We used a machine-learned model to estimate what the named method would give for every value below; these are not calculations or measurements. Some random noise has been added.

The surrogate HSE number for the binding energy of the complex (neutral pair from neutral constituents, energy released on pairing) of interstitial Cr next to interstitial W in h-BN (P63/mmc) is about 1.5 eV.
For the binding energy (isolated defects minus complex) for neutral pair from neutral constituents for B-site As next to Li in an interstitial position in hexagonal BN, the surrogate HSE value is about 2.3 eV.
The binding energy (neutral defects, isolated defects minus complex) that surrogate HSE assigns to an iron-for-germanium substitution paired with a vacancy on the silicon sublattice in zinc-blende Si0.5Ge0.5 (an ordered alloy) is 1.79 eV.
The surrogate r2SCAN+rVV10 value of the interfacial work of separation for VSi-terminated V₃Si(001) coated with Al₃Sc(111), with 11.5 atoms of F per square nanometre at the boundary (remark: this method has passed no lab check, and failed one on pairs that react) is 1.3 J/m^2.
In this work, the interstitial trapping energy for the complex formed when an interstitial Ru atom joins the vacancy-dopant cluster GaV in diamond cubic Si (Fd-3m) (remark: all defects neutral) at the surrogate HSE level is 3.7 eV.
We report the surrogate r2SCAN+rVV10 separation energy per unit area (after relaxation, impurity kept on the side that minimizes the energy) for the Tl(0001)/W₂C(111) stack with 3.4 atoms/nm² of Cl between the layers (remark: this method has passed no lab check, and failed one on pairs that react) as 1.10 J/m^2.
